# Surrogate-model predictions for real and hypothetical materials (not simulated directly)

When Li substituting for Cd in ZnCd7Se8 in F-43m, #216 is calculated with an ML model of the study of a defect (r²SCAN+rVV10, against HSE06's band edges, with one trapped carrier's self-interaction removed) (remark: further charges may be stable), the formation energy of the defect with the Fermi level at mid-gap, under growth conditions that favour it is 0.3 eV. We ran ML-r²SCAN with HSE06 band edges on a Mg vacancy in ZrMgAl2O6 in R-3, #148 (at the defect's most favorable μ limit) (remark: further charges may be stable) and found that its formation energy with the Fermi level at midgap is 1.0 eV. When Fe on Co's site in MnCoO2 in R-3m (in the growth that favours it most) is calculated with ML-r²SCAN with HSE06 band edges (remark: further charges may be stable), the formation energy with the Fermi level at midgap is 0.8 eV. When a Ne interstitial defect in Sb3AsS6 in Pmc21, #26 is calculated with an ML model of the study of a defect (r²SCAN+rVV10, against HSE06's band edges) (remark: further charges may be stable), the formation energy of the defect with the Fermi level at mid-gap, under growth conditions that favour it is 0.6 eV. We ran ML-r²SCAN with HSE06 band edges on a H interstitial defect in BiAgCa2S4 in Fmm2, #42 (at the defect's most favorable μ limit) (remark: further charges may be stable) and found that its formation energy with the Fermi level at midgap is 1.2 eV. We ran ML-r²SCAN+rVV10 with HSE06 band edges on a Se interstitial in MgHgSe2 in Pna21, #33 (at the defect's most favorable μ limit) (remark: further charges may be stable) and found that its formation energy with the Fermi level at midgap is 1.3 eV. We ran ML-r²SCAN+rVV10 with HSE06 band edges on interstitial H in Ag2BeSnSe4 in I-4 (in the growth that favours it most) (remark: further charges may be stable) and found that its formation energy with the Fermi level at midgap is 1.4 eV. We ran ML-r²SCAN+rVV10 with HSE06 band edges on Sr substituting for K in PbIr2CuBaKS7 in P-3m1, #164 (at the defect's most favorable μ limit) (remark: further charges may be stable) and found that its formation energy with the Fermi level at midgap is 0.7 eV. We ran ML-r²SCAN with HSE06 band edges on La substituting for Ba in Sr2BaGe3O9 in P-1, #2 (at the defect's most favorable μ limit) (remark: further charges may be stable) and found that its formation energy with the Fermi level at midgap is -0.5 eV. When a P interstitial defect in SnZn2GeAs4 in I-4, #82 is calculated with an ML model of the study of a defect (r²SCAN, against HSE06's band edges) (remark: further charges may be stable), the formation energy of the defect with the Fermi level at mid-gap, under growth conditions that favour it is 2.8 eV. When a S-on-Cs antisite defect in ZnLiCsS2 in I-4m2, #119 (at the defect's most favorable μ limit) is calculated with ML-r²SCAN with HSE06 band edges (remark: further charges may be stable), the formation energy with the Fermi level at midgap is 1.6 eV. We ran ML-r²SCAN+rVV10 with HSE06 band edges on N substituting for Se in Al4LaGe2Se3S in P21/c, #14 (at the defect's most favorable μ limit) (remark: further charges may be stable) and found that its formation energy with the Fermi level at midgap is 1.9 eV. We ran an ML model of the study of a defect (r²SCAN, against HSE06's band edges) on In on Ca's site in CaZnOS in P63mc (remark: further charges may be stable) and found that its formation energy of the defect with the Fermi level at mid-gap, under growth conditions that favour it is 0.6 eV. When Bi substituting for Se in RhPSe in P213, #198 (at the defect's most favorable μ limit) is calculated with ML-r²SCAN with HSE06 band edges (remark: further charges may be stable), the formation energy with the Fermi level at midgap is 1.9 eV. We ran ML-r²SCAN with HSE06 band edges on Pr substituting for Na in NASICON-type NaHf2As3O12 (at the defect's most favorable μ limit) (remark: further charges may be stable) and found that its formation energy with the Fermi level at midgap is 2.0 eV. We ran ML-r²SCAN+rVV10 with HSE06 band edges on N substituting for Te in Cd7MgTe8 in F-43m, #216 (at the defect's most favorable μ limit) (remark: further charges may be stable) and found that its formation energy with the Fermi level at midgap is 2.5 eV. We ran ML-r²SCAN+rVV10 with HSE06 band edges on Ir substituting for Al in Al2CaBa2As4 in C2/m, #12 (at the defect's most favorable μ limit) (remark: further charges may be stable) and found that its formation energy with the Fermi level at midgap is 1.8 eV. We ran ML-r²SCAN+rVV10 with HSE06 band edges on Cl substituting for S in MnMgS2 in Pmn21, #31 (at the defect's most favorable μ limit) (remark: further charges may be stable) and found that its formation energy with the Fermi level at midgap is 0.5 eV. We ran ML-r²SCAN with HSE06 band edges on Zn substituting for Ga in Ga2S3 in Cc, #9 (at the defect's most favorable μ limit) (remark: further charges may be stable) and found that its formation energy with the Fermi level at midgap is 0.3 eV. When an O interstitial in Zn2OSe in Cm, #8 (at the defect's most favorable μ limit) is calculated with ML-r²SCAN+rVV10 with HSE06 band edges (remark: further charges may be stable), the formation energy with the Fermi level at midgap is 1.9 eV. We ran an ML model of the study of a defect (r²SCAN, against HSE06's band edges, with one trapped carrier's self-interaction removed) on Pa substituting for Si in CaSiN2 in Pbca, #61 (remark: further charges may be stable) and found that its formation energy of the defect with the Fermi level at mid-gap, under growth conditions that favour it is 2.8 eV. We ran ML-r²SCAN with HSE06 band edges on Mg substituting for La in La2Si2O7 in P-1, #2 (at the defect's most favorable μ limit) (remark: further charges may be stable) and found that its formation energy with the Fermi level at midgap is 0.6 eV. We ran an ML model of the study of a defect (r²SCAN+rVV10, against HSE06's band edges) on La on Ca's site in Ca4Bi2O in I4/mmm (remark: further charges may be stable) and found that its formation energy of the defect with the Fermi level at mid-gap, under growth conditions that favour it is -0.1 eV. When a Cu interstitial defect in MgSiN2 in I-42d, #122 (at the defect's most favorable μ limit) is calculated with ML-r²SCAN with HSE06 band edges (remark: further charges may be stable), the formation energy with the Fermi level at midgap is 4.2 eV.